Calculated results with some random noise added

At the approximate HSE06 level, the C_Al substitutional defect with a single Zn atom replacing Al as its nearest neighbour in α-Al2O3 (remark: C_Al–Zn_Al(-3) has rearranged away from the named sites; the host may rearrange around C_Al–Zn_Al(-3); the host may rearrange around C_Al(-2)) shows a complex binding energy, C_Al(-2) + Zn_Al(-1) → C_Al–Zn_Al(-3) of 0.08 eV.
According to approximate HSE06, the Y_Ge-H_i pair in alpha-quartz GeO2 (remark: the host may rearrange around Y_Ge–H_i(+2); Y_Ge can rearrange into a lower defect; the host may rearrange around Y_Ge(+1)) has an energy gain upon Y_Ge(+1) + H_i(+1) → Y_Ge–H_i(+2) of 0.97 eV.
According to approximate HSE06, the nearest-neighbour pair of one Ca atom in place of a host Hf atom and substitutional Sc on the Hf site in monoclinic HfO2 (space group P21/c) (remark: the host may rearrange around Ca_Hf–Sc_Hf(-1); the host may rearrange around Ca_Hf(0)) has a binding energy (positive if they attract) (Ca_Hf(0) + Sc_Hf(-1) → Ca_Hf–Sc_Hf(-1)) of 0.15 eV.
According to approximate HSE06, the first-neighbour pair formed by the In-on-Ga substitution and the Ga interstitial in β-Ga2O3 has an energy lowering upon pairing, In_Ga(0) + Ga_i(+1) → In_Ga–Ga_i(+1) of 0.16 eV.
According to approximate HSE06, an Al atom occupying a Si site paired with O at a C site in 4H-SiC has a binding energy of the complex formed via Al_Si(-1) + O_C(+1) → Al_Si–O_C(0) of 1.56 eV.
At the approximate HSE06 level, P at a site normally held by Si and Zn at a site normally held by Si on neighbouring sites in diamond cubic Si shows a binding energy (positive if they attract) (P_Si(+1) + Zn_Si(-2) → P_Si–Zn_Si(-1)) of 1.3 eV.
At the approximate HSE06 level, substitutional Fe on the Ga site directly beside one C atom in place of a host N atom in wurtzite GaN (space group P63mc) shows a binding energy (positive if they attract) (C_N(-1) + Fe_Ga(0) → C_N–Fe_Ga(-1)) of -0.36 eV.